Estimates from a network trained on simulations for possibly hypothetical materials (not calculations)

monolayer gallium telluride in contact with titanium nitride (100) by ML-r²SCAN+rVV10 => unrelaxed interfacial cleavage energy 0.53 J/m2
Co4Li3F12 (Im-3) by ML-r²SCAN+rVV10 => formation enthalpy -2.52 eV per atom
CaI2 (Pnma), at 300 K by ML-r²SCAN+rVV10 => lattice thermal conductivity κ_pure of isotopically pure material 1.11 W/mK
RhAg2Zn3 (Cmmm) by ML-r2SCAN meta-GGA => compression modulus 131 GPa
(110) MnCo3Se4 surface (Pmn21), from the bulk band edges by ML-r2SCAN meta-GGA => ionization potential (IP) 5.49 eV
GaCd2RbS4 (Pmn21), Cd_Ga by ML-HSE06 hybrid DFT (remark: further charges may be stable) => acceptor ionization energy (-/0) 0.61 eV
ErAu/aluminum nitride (10-10) Schottky junction by ML-r²SCAN with HSE06 band edges (remark: this method failed a lab check; 4f levels left out) => E_c − E_F at the interface 2.54 eV
Sn2Zr3Se8 (C2/m), Rh_Zr by ML-r²SCAN+rVV10 with HSE06 band edges (remark: further charges may be stable) => charge-state transition level (0/+) referenced to the VBM 0.04 eV
potassium chloride (100)/germanium monosulfide (100) interface by ML-r²SCAN+rVV10 with HSE06 band edges => band offset VBM(KCl) − VBM(GeS) -2.30 eV
TaFe3 on amorphous Al2O3 by ML-r2SCAN meta-GGA (remark: a learned potential made the glass) => work of separation with slabs frozen at the interface geometry 2.53 J/m2
(01-12) Np8Ca4K3Fr9O36 surface (P-3m1) by ML-r2SCAN meta-GGA => surface energy σ 0.51 J/m2
Ge0.39Sb0.24Te0.15S0.22 glass by ML-r²SCAN+rVV10 (remark: a learned potential made the glass) => formation energy 0.00 eV per atom
Ga2Au2Pr (P4/nmm) by ML-r2SCAN meta-GGA => compression modulus 105 GPa
NaPrSe2O8 (P-1), C_O by ML-r²SCAN with HSE06 band edges (remark: further charges may be stable; 4f levels left out) => acceptor ionization energy (-/0) 4.12 eV
GeBi6Sb2P4Se10 (C2/c), (001) surface by ML-r²SCAN+rVV10 => surface energy σ 0.32 J/m2
nickel(111) coating on lead tungstate (001) (scheelite structure) by ML-r²SCAN+rVV10 (remark: this method failed a lab check) => interface separation energy 0.93 J/m2